These calculated values have been blurred a little, so none is exact.

If you need the binding energy of the complex (energy released on pairing) for (N_O-Si_Hf)⁰ from N_O⁰ + Si_Hf⁰ for the N_O–Si_Hf pair in hafnium(IV) silicate (I4₁/amd, #141), approximate PBE0 gives 0.44 eV.
In approximate PBE0, the binding energy of the complex (energy released on pairing) for (Ti_Ga-Hᵢ)²⁺ from Ti_Ga⁺ + Hᵢ⁺ associated with Ti on Ga's site next to interstitial H in β-Ga2O3 (C2/m) is about -0.07 eV.
The approximate HSE value of the binding energy of the complex (energy released on pairing) for (B_Al-V_N)⁻ from B_Al⁰ + V_N⁻ for the B_Al–V_N pair in wurtzite aluminium nitride (P6₃mc, #186) (remark: B_Al–v_N can rearrange into a lower defect) is about 1.03 eV.
For the binding energy of the complex (energy released on pairing) for (N_O-Y_Ge)²⁻ from N_O⁻ + Y_Ge⁻ of the N_O–Y_Ge pair in alpha-quartz germanium(IV) oxide (P3₁21, #152) (remark: N_O–Y_Ge can rearrange into a lower defect; Y_Ge can rearrange into a lower defect), approximate PBE0 yields -0.4 eV.
Within approximate r²SCAN, the binding energy of the complex (energy released on pairing) for (Ti_Ga-V_Ga)²⁻ from Ti_Ga⁺ + V_Ga³⁻ for the Ti_Ga–V_Ga pair in monoclinic gallium sesquioxide (remark: v_Ga can rearrange into a lower defect) comes to 1.6 eV.
For the binding energy of the complex (energy released on pairing) for (In_Ga-Zn_Ga)⁻ from In_Ga⁰ + Zn_Ga⁻ for the In_Ga–Zn_Ga pair in zincblende gallium monoarsenide, the approximate HSE value is about -0.4 eV.
If approximate r²SCAN is used for the Li_Ga–Zn_Ga pair in wurtzite gallium mononitride, the resulting binding energy of the complex (energy released on pairing) for (Li_Ga-Zn_Ga)⁻ from Li_Ga⁰ + Zn_Ga⁻ is 0.62 eV.
Using approximate PBE0, we find that the binding energy of the complex (energy released on pairing) for (La_Zr-La_Zr)⁻ from La_Zr⁻ + La_Zr⁰ for the La_Zr–La_Zr pair in zircon-type ZrSiO₄ is about -0.2 eV.
For P on Se's site next to a vacancy of W in 2H-WSe2 (P63/mmc) (remark: P_Se–v_W can rearrange into a lower defect), approximate HSE gives the binding energy of the complex (energy released on pairing) for (P_Se-V_W)²⁻ from P_Se⁻ + V_W⁻ as 0.2 eV.
In the approximate HSE description of the V_Be–V_Be pair in wurtzite beryllium monoxide (remark: v_Be–v_Be(-4) may not be converged; v_Be–v_Be can rearrange into a lower defect), the binding energy of the complex (energy released on pairing) for n-type limit, EF = Ec is about -2.6 eV.
For the binding energy of the complex (energy released on pairing) for (W_Hf-V_Zr)⁴⁻ from W_Hf⁰ + V_Zr⁴⁻ for the W_Hf–V_Zr pair in ordered Hf₀.₅Zr₀.₅O₂ (Pc, #7, ordered alloy phase) (remark: v_Zr can rearrange into a lower defect; a level of W_Hf–v_Zr may be missing), the approximate r²SCAN value is about 0.20 eV.
Result for F on O's site next to Sn on Si's site in α-quartz SiO2 (P3221) (remark: the host may rearrange around F_O–Sn_Si(-1)), approximate HSE level, binding energy of the complex (energy released on pairing) for (F_O-Sn_Si)⁻ from F_O⁻ + Sn_Si⁰: about 2.60 eV.
The entry for the Cl_O–Li_Ga pair in β-gallium sesquioxide (remark: the host may rearrange around Cl_O–Li_Ga(+2)) records the approximate HSE binding energy of the complex (energy released on pairing) for Fermi level at the host's own trapped hole's level as about 1.4 eV.
Checked the approximate HSE binding energy of the complex (energy released on pairing) for Fermi level at the host's own trapped hole's level for Ca on Ga's site next to interstitial H in β-Ga2O3 (C2/m) and got 0.37 eV.
Next is the Ti_Si–Hᵢ pair in β-trisilicon tetranitride (remark: some electrons of Ti_Si–H_i(-3) may be the host's own), where approximate HSE puts the binding energy of the complex (energy released on pairing) for (Ti_Si-Hᵢ)³⁻ from Ti_Si²⁻ + Hᵢ⁻ at about 0.0 eV.
